crystal & space group & system & functional & result \\
\hline
W32Mo2Pd35 & Cmmm, no. 65 & - & ML-DFT (r2SCAN) & electronic DOS g(EF) 0.52 per eV per atom \\
MgTa2N4 & P-1, no. 2 & evaluated at temperature T = 300 K & ML-DFT (r2SCAN) & thermal-conductivity-weighted median phonon lifetime 12 ps \\
X1-La2SiO5 (100) with an orthorhombic PtF4 (010) overlayer & - & - & ML-r²SCAN+rVV10 with HSE06 band edges & conduction band offset (PtF4 relative to La2SiO5) -3.9 eV \\
Na2KCeF6 & R3, no. 146 & - & ML-r²SCAN+U shifted to the HSE06 gap & index of refraction n for 589 nm light 1.4 \\
K4O(SO4) & P2_1/m, no. 11 & - & ML-r²SCAN+rVV10 & m*_DOS,h 16 m_e \\
Pd3PtP2 & Ibam & - & ML-DFT (r2SCAN) & imaginary part of the dielectric constant due to interband transitions at 5 eV 7.9 \\
YPtCoAl2 & I4mm & - & ML-DFT (r2SCAN) & luminous transmittance of a 10 nm thick film 28 % \\
Ti2NbC2N & P-3m1, no. 164 & - & ML-DFT (r2SCAN) & minimum unscreened ħω_p over polarizations 5.2 eV \\
SrAlSnF & P4/nmm, no. 129 & - & ML-DFT (r2SCAN) & vibrational contribution to the free energy at 298 K -22 meV atom⁻¹ \\
La3In2Cu6Ni3 & Ccce & - & ML-DFT (r2SCAN) & imaginary part of the dielectric constant due to interband transitions at 5 eV 6.6 \\
MgAl2S2Se2 & P-42m, no. 111 & - & ML-r²SCAN+rVV10 & θD (from mean phonon frequency) 467 K \\
SmZr6BTe3N3 & R-3m, no. 166 & - & ML-DFT (r2SCAN) & density ρ 7.3 g cm⁻³ \\
F-43m GaN(111)A on I-42m Cu2HgSiTe4(001) & - & - & ML-r²SCAN+rVV10 & interfacial dipole shift 0.7 eV \\
Sr6As2Te3 & I4/mmm, no. 139 & - & ML-r²SCAN+rVV10 & Debye temp. 217 K \\
Ti2In2Ni3Rh & R-3m & - & ML-DFT (r2SCAN) & real part of the relative permittivity at 633 nm 8 \\
Nb2ZrIr & P4/mmm, no. 123 & - & ML-DFT (r2SCAN) & V/N 18 Å3/atom \\